# Approximate values from a learned model (not first-principles results)

formula, space group, system, functional, remark, result
HgTaAs, #156, -, ML-r2SCAN+rVV10, -, energy of the lowest-lying plasmon 16 eV
Ru2Se5, #1, neutral point defect Va_Ru, ML-r2SCAN+rVV10, -, vacancy-induced change in total magnetic moment 0.00 Bohr magnetons
NaBaTaReO6, F-43m, -, ML-r2SCAN+rVV10, -, K/μ 1.7
In2NaBiF6, #225, -, ML-r2SCAN shifted to the HSE06 gap, -, estimated absorption onset relative to the band gap 0.14 eV
rubidium hydride, #225, -, ML-r2SCAN+rVV10 shifted to the HSE06 gap, -, V_d 17
Na2SrCeF8, #119, -, ML-DFT-r2SCAN, -, valence-band density-of-states effective mass 9 m_0
lanthanum diarsenide, #129, -, ML-DFT-r2SCAN, -, rms band velocity at the Fermi level 7.4 ×10⁵ m/s
NiZn2InS4, #121, -, ML-DFT-r2SCAN, -, dimensionless Fröhlich hole–phonon coupling constant 0.9
Mg3Al10Ge3As4Se6, #46, -, ML-DFT-r2SCAN, -, vibrational Helmholtz energy A_vib at 50 K 40 meV/atom
Tl3Bi2NpSe6, #12, -, ML-r2SCAN+rVV10 shifted to the HSE06 gap, -, refractive index at 589 nm 4.2
Zn4N3P, #8, -, ML-DFT-r2SCAN, -, total DOS at the Fermi energy calculated with SOC 0.08 per eV per atom
Y6Be3Nb16C8, C2221, -, ML-DFT-r2SCAN, -, ρλ along the worst axis 40 ×10⁻¹⁶ Ω m²
Co4IrAl5, #43, -, ML-DFT-r2SCAN, -, reflectance at 550 nm 47 %
Ho2Ta2C3, C2/m, -, ML-DFT-r2SCAN, -, unscreened plasma energy of the conduction electrons 3.3 eV
Cr3Co3N, Fd-3m, -, ML-DFT-r2SCAN, -, magnitude of the spin polarization at the Fermi level 35 %
Ba2Y2O5, #4, -, ML-DFT-r2SCAN, -, magnetic moment per atom 0.00 μB per atom
SrSc2O4, C2/c, -, ML-r2SCAN shifted to the HSE06 gap, -, RI (long-wavelength limit) 1.9
TaZn7, #225, -, ML-DFT-r2SCAN, -, phonon cut-off frequency ν_max 223 cm⁻¹
Cu10Ni4Pt15Rh6, #186, -, ML-DFT-r2SCAN, -, K/μ 2.8
La4GaTeS2, #166, -, ML-DFT-r2SCAN, -, solar absorptance of an opaque sample 55 %
K3AsO3, #198, at 300 K, ML-r2SCAN+rVV10, -, isochoric volumetric heat capacity 1.8 MJ/(m³ K)
SrAs2F12, C2, -, ML-r2SCAN+rVV10 shifted to the HSE06 gap, -, estimated absorption onset relative to the band gap 0.37 eV
Ca2ScGaSe5, #36, -, ML-r2SCAN + SOC, -, r2SCAN-calculated gap including spin-orbit effects 1.6 eV
"a-Nb–Ge–Si–O (14.8 at.% Nb, 13.9 at.% Ge, 2.2 at.% Si and 69.1 at.% O)", -, -, ML-r2SCAN+rVV10, a learned potential made the glass, mean bond length 1.84 angstrom